# Properties predicted by machine learning (not first-principles results)

Q: What does ML-r²SCAN+rVV10 give for SbS₂ [No. 5]?
A: The formation energy is -0.23 eV/atom.